Surrogate-model predictions

At the ML-predicted HSE06 level, the O vacancy next to substitutional As on the O site in monoclinic ZrO2 (remark: shallow levels aren't counted) shows a CBM-referenced depth of ε(+5/+3) of 3.44 eV.

According to ML-HSE06, a complex of Ti at a site normally held by Mg and an extra Mg atom between lattice sites at nearest-neighbour separation in periclase (MgO) (remark: shallow levels aren't counted) has a +2/+1 thermodynamic level below the CBM of 1.01 eV.